Surrogate-model predictions

We ran ML-estimated r2SCAN on As migration by the interstitial mechanism in HfO2 in P21/c (monoclinic, charge +5) and found that its migration barrier is 2.89 eV. We ran estimated HSE06 on the Ga(In)–N(P) complex in zinc-blende indium monophosphide in No. 216 and found that its E_bind ((Ga(In)–N(P))⁰ formed from Ga(In)⁰ + N(P)⁰, positive if bound) is -0.11 eV. We ran ML-predicted r2SCAN on Zr diffusing interstitially in gallium mononitride (GaN) in No. 186 (wurtzite, q=+4) and found that its migration barrier is 1.76 eV. When Ti migration by the interstitial mechanism in ZnS in F-43m (zinc-blende, charge +1) is calculated with surrogate HSE06, the migration barrier is 1.14 eV. When Zr on Zn's site next to interstitial Cl in wurtzite ZnO in P63mc is calculated with ML-estimated HSE06 (remark: shallow levels aren't counted), the ε(2+/3+) − E_v is 2.32 eV. We ran ML-HSE06 on the V(O)–Be(i) complex in monoclinic zirconium(IV) oxide and found that its E_bind ((V(O)–Be(i))⁴⁺ formed from V(O)²⁺ + Be(i)²⁺, positive if bound) is -0.53 eV. When Pt migration by the interstitial mechanism in BN in F-43m (zinc-blende, charge 0) is calculated with ML-estimated r2SCAN, the migration barrier is 1.78 eV. We ran ML-HSE06 on the Cl(Si)–F(C) complex in 4H-carborundum in No. 186 (remark: shallow levels aren't counted) and found that its ε(3+/4+) − E_v is 0.32 eV. When the B(Sc)–Ta(Sc) complex in cubic scandium sesquioxide is calculated with ML-estimated HSE06 (remark: shallow levels aren't counted), the ε(2+/3+) − E_v is 0.21 eV. We ran estimated r2SCAN on Pd diffusing interstitially in trisilicon tetranitride (Si3N4) in No. 176 (β-phase, q=+2) and found that its migration barrier is 0.39 eV. When As diffusing interstitially in aluminum(III) oxide (Al2O3) in No. 12 (θ-phase, q=+1) is calculated with surrogate HSE06, the migration barrier is 0.52 eV. We ran ML-HSE06 on Li on Al's site next to a vacancy of Al in wurtzite AlN in P63mc and found that its E_bind ((Li(Al)–V(Al))²⁻ formed from Li(Al)²⁻ + V(Al)⁰, positive if bound) is 0.23 eV. We ran ML-HSE06 on Mn on Sn's site next to interstitial H in rutile SnO2 in P42/mnm (remark: shallow levels aren't counted) and found that its ε(2+/3+) − E_v is 0.02 eV. When the Ge(C)–F(i) complex in diamond (carbon) is calculated with ML-HSE06, the E_bind (E_F at the VBM, positive if bound) is 0.41 eV. When vanadium diffusing interstitially in yttrium sesquioxide (Y2O3) in No. 206 (bixbyite, q=+1) is calculated with surrogate r2SCAN, the migration barrier is 1.68 eV. We ran ML-HSE06 on the Ca(Ga)–Sn(Zn) complex in indium gallium zinc oxide (InGaZnO4) in No. 10 (ordered alloy) and found that its E_bind (neutral defects, positive if bound) is 3.2 eV.